# Neural-network predictions for possibly hypothetical materials (not simulated directly)

Task: estimate the ML-r2SCAN+rVV10 with HSE06 band edges result for Ho on Cd's site in CdZnTe2 [R3m] (remark: further charges may be stable; 4f levels left out).
Answer: (+/0) CTL above the VBM 1.65 eV